Within ML-r²SCAN+U shifted to the HSE06 gap, NiFe2Ge3(PO4)6 (P1) is found to have a birefringence at long wavelengths of 0.0259.
Within ML-r²SCAN+U shifted to the HSE06 gap, monoclinic CoCaF5 (C2/m, #12) is found to have a birefringence at long wavelengths of 0.075.